Estimated by a model fitted to DFT

surrogate r²SCAN+rVV10 run on K2HgO2(001) [I4/mmm] deposited on HfO2(001) [P4_2/nmc] finished: work of separation W_sep = 0.3 J m-2
surrogate r²SCAN+rVV10 run on HfRu(100) [Pm-3m] deposited on ZnSiN2(010) [Pna2_1] (remark: this method failed a lab check: work of separation) finished: work of separation W_sep = 3.3 J m-2
surrogate r²SCAN+rVV10 run on Os(0001) on Al2O3(01−12) (corundum structure) (remark: this method failed a lab check: a work of adhesion's change between two substrates) finished: work of separation W_sep = 1.5 J m-2
surrogate r²SCAN+rVV10 run on RuAl(110) [Pm-3m] deposited on SrTl(111) [Pm-3m] finished: work of separation W_sep = 2.1 J m-2